# A fitted model's guesses for known or invented materials

ML-HSE06 run on Ca₂MgSbAs [No. 36] finished: real part of the refractive index = 2.86
ML-r2SCAN run on Zr₆CoSi₄Mo [No. 139] finished: density of states at the Fermi level = 0.570 per eV per atom